Machine-learning estimates, not calculations

Crystal  Space group  System  Method  Result
rhombohedral LaAlO3  -  Pt on interstitial sites in charge state 0  ML-estimated r2SCAN  migration enthalpy 1.33 eV
bixbyite Sc2O3  -  Ni_i(+1)  estimated r2SCAN  activation energy for migration 1.03 eV
zinc-blende ZnTe  -  interstitial N atom in the -3 charge state  ML-estimated r2SCAN  long-range migration barrier 1.39 eV
tetragonal ZrO2  -  +2 state of Zn_i  ML-predicted r2SCAN  diffusion barrier 1.08 eV
SiGe, ordered as zinc blende (the real alloy is random)  -  mobile interstitial Ru in the +2 charge state  surrogate r2SCAN  activation energy for migration 1.25 eV
rutile SnO2  -  interstitial Fe atoms, q = +3  estimated r2SCAN  migration barrier 0.53 eV
WS2  P63/mmc  Pd atom at an interstitial site in charge state 0, bulk 2H  surrogate r2SCAN  energy barrier for diffusion (excluding formation) 0.85 eV
SiC  -  Ta_C–V_C pair carrying total charge +2, 4H  ML-HSE06  hopping barrier for long-range diffusion 5.4 eV
GaAs  F-43m  W_Ga with a neighbouring V_Ga in the -2 charge state, zinc-blende  ML-predicted HSE06  migration enthalpy 2.32 eV
hexagonal La2O3  -  Te(O) diffusing via V(O) in the 0 charge state  estimated r2SCAN  rate-limiting migration barrier 2.86 eV
bixbyite Y2O3  -  Cl_O–V_O pair in the +1 charge state  ML-predicted r2SCAN  activation energy for migration 2.83 eV
Y3Al5O12  Ia-3d  +1 state of interstitial Cr, garnet  ML-predicted HSE06  migration energy 0.63 eV
MgO  Fm-3m  Cl migration by the interstitial mechanism, rock-salt, charge -1  estimated HSE06  migration barrier 1.03 eV
NiSi2  -  F_Ni with a neighbouring V_Ni, fluorite-type  ML-predicted r2SCAN  rate-limiting migration barrier 2.77 eV
YOF  R-3m  N migration by the interstitial mechanism, rhombohedral, charge -1  ML-predicted r2SCAN  diffusion barrier 1.53 eV
TiO2  -  F on the O site paired with a O vacancy [+1], anatase  ML-estimated r2SCAN  energy barrier for diffusion (excluding formation) 2.29 eV
HfO2  Pca21  B on the Hf site paired with a Hf vacancy carrying total charge -5, polar orthorhombic  estimated r2SCAN  diffusion barrier 2.18 eV
Si2N2O  -  Ta interstitial in charge state +1, orthorhombic  ML-predicted HSE06  long-range migration barrier 0.88 eV
ZnS  F-43m  +2 state of Ru on interstitial sites, zinc-blende  ML-HSE06  long-range migration barrier 1.3 eV
Al2O3  -  vacancy-assisted Fe on Al sites (with V_Al) carrying total charge +2, corundum  ML-HSE06  diffusion barrier 3.07 eV
ZrSiO4  -  interstitial Ta atoms in the +2 charge state, zircon-type  ML-estimated r2SCAN  migration barrier 0.52 eV
Ir  Fm-3m  Ir-site Be with an adjacent Ir vacancy, fcc  ML-predicted r2SCAN  migration barrier 1.74 eV
wurtzite ZnO  -  vacancy-assisted Nb on Zn sites (with V_Zn) with charge -2  ML-r2SCAN  migration energy 1.3 eV
Ga2O3  -  Sb substituting Ga and migrating via a Ga vacancy carrying total charge -3, β-phase  ML-estimated r2SCAN  long-range migration barrier 2.41 eV
LiTaO3  R3c  interstitial tin diffusion, rhombohedral, charge 0  ML-predicted r2SCAN  migration enthalpy 0.96 eV
β-Si3N4  -  Zn(i) in charge state 0  ML-predicted HSE06  energy barrier for diffusion (excluding formation) 0.14 eV
GeO2  -  S(i)^0, rutile  estimated r2SCAN  migration barrier 0.96 eV
α-quartz SiO2  -  Sb atom at an interstitial site with charge +5  ML-r2SCAN  energy barrier for diffusion (excluding formation) 1.4 eV
wurtzite BeO  -  Ge(i) in charge state 0  ML-predicted r2SCAN  kinetic barrier to long-range diffusion 0.86 eV